Learned estimates of DFT results for materials that may not exist (not calculations).

ML-HSE run on CeAgTeSe₅S₂ in No. 166 finished: predicted E_g^dir = 0.97 eV
ML-HSE run on KNa₃Ta₃NbO₁₂ in No. 36 finished: predicted E_g^dir = 3.80 eV
ML-r²SCAN+rVV10 run on Zr₆TeMo₄O₂₇ in No. 143 finished: predicted E_g^dir = 3.20 eV
ML-r²SCAN run on Rb₂TaCl₆ in No. 225 finished: predicted E_g^dir = 0.38 eV
ML-r²SCAN+U run on BaSi₄PdNO₁₂ in No. 130 finished: predicted E_g^dir = 1.23 eV
ML-r²SCAN+U run on Sr2LuGaO5 in Cc finished: predicted E_g^dir = 3.57 eV
ML-r²SCAN+rVV10 run on Y₃ScV₄Se₁₆ in No. 89 finished: predicted E_g^dir = 0.48 eV
ML-r²SCAN run on ZnHfWO₆ in No. 113 finished: predicted E_g^dir = 3.06 eV
ML-r²SCAN+rVV10 run on La₂CuSbSe₄S in No. 62 finished: predicted E_g^dir = 1.03 eV
ML-r²SCAN+rVV10 run on Tl₃ScSe₃ in No. 11 finished: predicted E_g^dir = 1.33 eV
ML-r²SCAN run on NbSbO₄ in No. 9 finished: predicted E_g^dir = 2.92 eV
ML-HSE run on NdAgHfSe₄ in No. 91 (remark: 4f levels left out) finished: predicted E_g^dir = 1.49 eV
ML-HSE run on LiLaSe2O8 in P3c1 finished: predicted E_g^dir = 5.94 eV
ML-r²SCAN+rVV10 run on InSiPO₆ in No. 149 finished: predicted E_g^dir = 4.12 eV
ML-r²SCAN+U run on Ni₂VO₃(AsO₄) in No. 9 finished: predicted E_g^dir = 2.77 eV
ML-r²SCAN run on CaMg(TeO3)2 in C2/c finished: predicted E_g^dir = 3.57 eV
ML-HSE run on Cs₃La(PO₄)₂ in No. 164 finished: predicted E_g^dir = 6.43 eV
ML-r²SCAN run on NdLaSc₂O₆ in No. 73 (remark: 4f levels left out) finished: predicted E_g^dir = 4.15 eV
ML-HSE run on ZnFeOF3 in Amm2 finished: predicted E_g^dir = 4.01 eV
ML-r²SCANh run on Ti₆Nb₂O₁₇ in No. 5 finished: predicted E_g^dir = 3.58 eV
ML-HSE run on CuGaGe2As4 in I-4 finished: predicted E_g^dir = 0.73 eV
ML-HSE06+D3 run on TlAl₂B₅O₁₂ in No. 62 finished: predicted E_g^dir = 3.93 eV
ML-HSE run on TaF₅ in No. 87 finished: predicted E_g^dir = 7.95 eV
ML-r²SCAN+rVV10 run on La₂H₂I₃Cl in No. 156 finished: predicted E_g^dir = 3.49 eV
ML-vdW-DF-cx run on BaLu2Hf4S13 in P-6 finished: predicted E_g^dir = 1.20 eV
ML-HSE run on (FI)(I₂) in No. 14 finished: predicted E_g^dir = 2.17 eV
ML-HSE run on Cs2CaCdP2 in P-4m2 finished: predicted E_g^dir = 1.75 eV
ML-HSE run on Sr₃BiS₃Cl₃ in No. 62 finished: predicted E_g^dir = 3.68 eV
ML-HSE run on CaSnSm2O6 in P21 (remark: 4f levels left out) finished: predicted E_g^dir = 5.63 eV
ML-r²SCAN run on Zn₂InPN₄ in No. 31 finished: predicted E_g^dir = 1.99 eV
ML-r²SCAN run on BaSc₆MnBe₂Se₈O₅ in No. 26 finished: predicted E_g^dir = 1.42 eV
ML-HSE run on Cs₂CoAs₄O₁₂ in No. 14 finished: predicted E_g^dir = 4.05 eV